ML-r2SCAN+rVV10 gives W2ZnLa5SrO13Cl5 (space group P-1) a bulk modulus of 98 GPa.
ML-DFT-r2SCAN predicts that AlYSr2O5 (space group P21/m) has a bulk modulus of 108 GPa.
ML-DFT-r2SCAN predicts that Zr6CoPt2 (space group P-4m2) has a bulk modulus of 132 GPa.
ML-r2SCAN+rVV10 gives AgNbO7C2 (space group Cmcm) a bulk modulus of 62 GPa.
ML-DFT-r2SCAN gives Os8In3Al3Sc2 (space group P3m1) a bulk modulus of 208 GPa.
ML-DFT-r2SCAN gives Sc4Te2PS3 (space group Pmm2) a bulk modulus of 56 GPa.
ML-DFT-r2SCAN predicts that BaCs2Br4 (space group C2/m) has a bulk modulus of 11.8 GPa.
ML-DFT-r2SCAN predicts that Zr3FeBa2F20 (space group P1) has a bulk modulus of 32.1 GPa.